A fitted model's guesses for known or invented materials.

When a S vacancy (VS) in monoclinic Li2TaS3F (space group C2/c) is calculated with ML-DD-RSH-CAM (remark: further charges may be stable), the E(0/+) - E_VBM is 2.70 eV.

When a F vacancy (VF) in monoclinic BaWTeO5F2 (space group P21/c) is calculated with ML-r²SCAN with HSE06 band edges (remark: further charges may be stable), the E(0/+) - E_VBM is 3.48 eV.

When Sb incorporated on the Te sublattice (SbTe) in trigonal GaSnTe3 (space group P-31m) is calculated with ML-hybrid DFT (HSE06) (remark: further charges may be stable), the E(0/+) - E_VBM is 0.26 eV.

When interstitial Li (Li(i)) in rhombohedral Li4BaN2 (space group R-3m) is calculated with ML-DD-RSH-CAM (remark: further charges may be stable), the E(0/+) - E_VBM is 2.26 eV.

When Cu incorporated on the vanadium sublattice (Cu(V)) in gurimite (Ba3V2O8) is calculated with ML-r²SCAN with HSE06 band edges (remark: further charges may be stable), the E(0/+) - E_VBM is 1.66 eV.

When Se incorporated on the P sublattice (SeP) in orthorhombic Ca5Al2P6 (space group Pbam) is calculated with ML-hybrid DFT (HSE06) (remark: further charges may be stable), the E(0/+) - E_VBM is 0.92 eV.

We ran ML-hybrid DFT (HSE06) on vanadium incorporated on the Rb sublattice in monoclinic RbBiGeS4 (space group P21/c) (remark: further charges may be stable) and found that its E(0/+) - E_VBM is 1.74 eV.

When Al incorporated on the Zn sublattice (AlZn) in triclinic CuZn3InS5 (space group P1) is calculated with ML-r²SCAN with HSE06 band edges (remark: further charges may be stable), the E(0/+) - E_VBM is 2.16 eV.

When C on O's site in SrY2Si3O10 (space group P-1) is calculated with ML-DD-RSH-CAM (remark: further charges may be stable), the E(0/+) - E_VBM is 4.72 eV.

When Pd on Zr's site in CaZrO3 (space group Pnma) is calculated with ML-hybrid DFT (HSE06) (remark: further charges may be stable), the E(0/+) - E_VBM is 0.88 eV.

We ran ML-hybrid DFT (HSE06) on As on B's site in NaLiSiB3 (space group P63mc) (remark: further charges may be stable) and found that its E(0/+) - E_VBM is 1.20 eV.

When F incorporated on the O sublattice (FO) in monoclinic Sr2LaTaO6 (space group P21/c) is calculated with ML-r²SCAN with HSE06 band edges (remark: further charges may be stable), the E(0/+) - E_VBM is 4.99 eV.

When F incorporated on the O sublattice (FO) in rhombohedral CuInO2 (space group R-3m) is calculated with ML-r²SCAN with HSE06 band edges (remark: further charges may be stable), the E(0/+) - E_VBM is 1.59 eV.

We ran ML-r²SCAN with HSE06 band edges on O on the S site (OS) in monoclinic Dy2OS2 (space group P21/c) (remark: further charges may be stable; 4f levels left out) and found that its E(0/+) - E_VBM is 0.23 eV.

We ran ML-hybrid DFT (HSE06) on W incorporated on the Sb sublattice (WSb) in cubic ScNiSb (space group F-43m) (remark: further charges may be stable) and found that its E(0/+) - E_VBM is 0.08 eV.

We ran ML-r²SCAN with HSE06 band edges on Ti incorporated on the Hf sublattice (TiHf) in triclinic Lu4Hf3O12 (space group P-1) (remark: further charges may be stable) and found that its E(0/+) - E_VBM is 0.91 eV.

We ran ML-r²SCAN+rVV10 with HSE06 band edges on Te incorporated on the Sb sublattice (TeSb) in orthorhombic AgSbSe2 (space group Pnma) (remark: further charges may be stable) and found that its E(0/+) - E_VBM is 0.73 eV.

When an As vacancy (VAs) in orthorhombic CaSnAsP (space group I212121) is calculated with ML-r²SCAN+rVV10 with HSE06 band edges (remark: further charges may be stable), the E(0/+) - E_VBM is 0.58 eV.

We ran ML-r²SCAN with HSE06 band edges on interstitial H in InGa3N4 (space group P-43m) (remark: further charges may be stable) and found that its E(0/+) - E_VBM is 2.11 eV.

We ran ML-hybrid DFT (HSE06) on an O vacancy (VO) in monoclinic ZrO2 (space group P21/c) (remark: further charges may be stable) and found that its E(0/+) - E_VBM is 4.19 eV.

When Mg on the S site (MgS) in tetragonal CaMgS2 (space group I41/amd) is calculated with ML-hybrid DFT (HSE06) (remark: further charges may be stable), the E(0/+) - E_VBM is 3.00 eV.

We ran ML-r²SCAN with HSE06 band edges on Fe incorporated on the Mg sublattice (FeMg) in monoclinic Mg2Ge3O8 (space group C2/m) (remark: further charges may be stable) and found that its E(0/+) - E_VBM is 3.22 eV.

When Er on Ag's site in Ag3NbO4 (space group I-43m) is calculated with ML-hybrid DFT (HSE06) (remark: further charges may be stable; 4f levels left out), the E(0/+) - E_VBM is 2.09 eV.

When Mn on the Co site (MnCo) in tetragonal Co2MnSnS4 (space group I-42m) is calculated with ML-r²SCAN with HSE06 band edges (remark: further charges may be stable), the E(0/+) - E_VBM is 0.65 eV.